* BaPd4Sn12 (space group Im-3, #204): ML-r2SCAN meta-GGA ratio of absorption cross-section to particle volume for a small sphere suspended in water at wavelengths of 400 to 700 nm 13 μm²/μm³
* film of CuAu(110) [P4/mmm] on potassium bismuth sulfide (10-14) [R-3m]: ML-r2SCAN+rVV10 shortest film–substrate distance 2.3 Å
* amorphous (SiO2)0.767(TeO2)0.197(B2O3)0.036: ML-r2SCAN+rVV10 (remark: a learned potential made the glass) average distance between bonded atoms 1.67 Å
* YHf2Zr6Mo3Pt11 (space group P4/mmm, #123): ML-r2SCAN meta-GGA plasma frequency along the direction where it is highest 4.7 eV